F5 Fr2 Hf1 O1 Rb1 [I4mm, No. 107] was studied in ML-DFT-r2SCAN, where its effective mass of a hole (m*h) equals 4.5 mₑ. Cl2 Mn2 S1 [P-3m1, No. 164] was studied in ML-r²SCAN+rVV10, where its effective mass of a hole (m*h) equals 1.74 mₑ. Ba2 Ge1 O2 S2 [I4/mmm, No. 139] was studied in ML-r²SCAN+rVV10, averaged at 300 K, where its ⟨mh*⟩ equals 0.90 mₑ. Within ML-DFT-r2SCAN, Ca2 Cu1 F6 [I4/mmm, No. 139] is found to have an effective mass of a hole (m*h) of 2.54 mₑ. Within ML-r²SCAN+rVV10, Ag2 Ca1 Te2 [Pnma, No. 62] is found to have an effective mass of a hole (m*h) of 0.52 mₑ. Al3 Ba3 F5 O9 Sr4 [P6_3mc, No. 186] was studied in ML-DFT-r2SCAN, where its effective mass of a hole (m*h) equals 7.2 mₑ. Cr2 Mg2 O8 Si1 Te2 [P1, No. 1] was studied in ML-DFT-r2SCAN, where its effective mass of a hole (m*h) equals 3.12 mₑ. Ba3Sb2P [P-62m] was studied in ML-r²SCAN+rVV10, where its effective mass of a hole (m*h) equals 0.77 mₑ. Within ML-r²SCAN+rVV10, C4H12Cl4S2Nb [Cc, No. 9] is found to have an effective mass of a hole (m*h) of 22.9 mₑ. Bi1 F6 Fr2 Rb1 [Fm-3m, No. 225] was studied in ML-DFT-r2SCAN, where its effective mass of a hole (m*h) equals 2.64 mₑ. ordered ZnTe0.125Se0.25S0.625 [P-42m, No. 111] was studied in ML-DFT-r2SCAN, where its effective mass of a hole (m*h) equals 0.66 mₑ. Within ML-r²SCAN+rVV10, O6 Te1 Ti2 [C2, No. 5] is found to have an effective mass of a hole (m*h) of 1.65 mₑ. Within ML-DFT-r2SCAN, Ba2Zn2BrF7 [P21/m] is found to have an effective mass of a hole (m*h) of 2.56 mₑ. Within ML-r²SCAN, averaged at 300 K, over all directions, Ba1 Ca2 O6 Te1 [R-3, No. 148] is found to have a ⟨mh*⟩ of 3.23 mₑ. Ba8 Br4 F3 H8 I1 [P2_1, No. 4] was studied in ML-r²SCAN+rVV10, where its effective mass of a hole (m*h) equals 4.4 mₑ. Within ML-DFT-r2SCAN, Cd3 In4 Ni3 O18 Te2 [P1, No. 1] is found to have an effective mass of a hole (m*h) of 8.4 mₑ. K3ScSi3O9 [Pmn21] was studied in ML-DFT-r2SCAN, where its effective mass of a hole (m*h) equals 8.4 mₑ. VReSi4 [P6422] was studied in ML-DFT-r2SCAN, where its effective mass of a hole (m*h) equals 0.70 mₑ. Within ML-DFT-r2SCAN, YScSe3 [Cmcm] is found to have an effective mass of a hole (m*h) of 0.47 mₑ. Within ML-DFT-r2SCAN, Co2Cu2Te4O11Br2 [P-1] is found to have an effective mass of a hole (m*h) of 10.4 mₑ. Within ML-r²SCAN+rVV10, Au1 Np2 Rb3 S6 [C2/m, No. 12] is found to have an effective mass of a hole (m*h) of 3.9 mₑ. Within ML-DFT-r2SCAN, Cd2 O7 Sr1 Te2 [C2, No. 5] is found to have an effective mass of a hole (m*h) of 3.17 mₑ. Within ML-DFT-r2SCAN, Be1 Cr1 La1 S8 Sc1 V2 [P-1, No. 2] is found to have an effective mass of a hole (m*h) of 2.99 mₑ. Within ML-DFT-r2SCAN, Fr1 H1 O3 Se1 [P-1, No. 2] is found to have an effective mass of a hole (m*h) of 5.0 mₑ.